{"formula": "SrMgSi", "sg": "P4/nmm, No. 129", "xc": "ML-r2SCAN, quasi-harmonic to first order", "average linear CTE at room temperature (r2SCAN) [×10⁻⁶ K⁻¹]": 14.8}
{"formula": "Ca4Nb2O9", "sg": "P-3c1, No. 165", "xc": "ML-r2SCAN, quasi-harmonic to first order", "average linear CTE at room temperature (r2SCAN) [×10⁻⁶ K⁻¹]": 8.6}
{"formula": "Sc4Ba7Ge6", "sg": "P-43m, No. 215", "xc": "ML-DFT-r2SCAN", "average linear thermal expansivity at room temperature [×10⁻⁶ K⁻¹]": 14.5}
{"formula": "LaPt3Au2", "sg": "R3m", "xc": "ML-DFT-r2SCAN", "average linear thermal expansivity at room temperature [×10⁻⁶ K⁻¹]": 10.7}
{"formula": "Sc3B4N", "sg": "R-3m", "xc": "ML-r2SCAN, quasi-harmonic to first order", "average linear CTE at room temperature (r2SCAN) [×10⁻⁶ K⁻¹]": 6.6}
{"formula": "YIn2", "sg": "Cmmm, No. 65", "xc": "ML-r2SCAN, quasi-harmonic to first order", "average linear CTE at room temperature (r2SCAN) [×10⁻⁶ K⁻¹]": 15.0}
{"formula": "Ni2MoO6", "sg": "P-1", "xc": "ML-r2SCAN, quasi-harmonic to first order", "average linear CTE at room temperature (r2SCAN) [×10⁻⁶ K⁻¹]": 8.3}
{"formula": "SrY3Sb3O11", "sg": "Pnma", "xc": "ML-DFT-r2SCAN", "average linear thermal expansivity at room temperature [×10⁻⁶ K⁻¹]": 8.5}
{"formula": "BeIn2SnSb2P2", "sg": "I-42m, No. 121", "xc": "ML-r2SCAN+rVV10, quasi-harmonic to first order", "average linear CTE at room temperature (r2SCAN) [×10⁻⁶ K⁻¹]": 5.8}
{"formula": "aluminium vanadate", "sg": "C2/m, No. 12", "xc": "ML-r2SCAN, quasi-harmonic to first order", "average linear CTE at room temperature (r2SCAN) [×10⁻⁶ K⁻¹]": 5.6}
{"formula": "Sr3Cu3Zn", "sg": "Imm2, No. 44", "xc": "ML-DFT-r2SCAN", "average linear thermal expansivity at room temperature [×10⁻⁶ K⁻¹]": 18.2}
{"formula": "KSrScSi2O7", "sg": "P21/c, No. 14", "xc": "ML-DFT-r2SCAN", "average linear thermal expansivity at room temperature [×10⁻⁶ K⁻¹]": 8.7}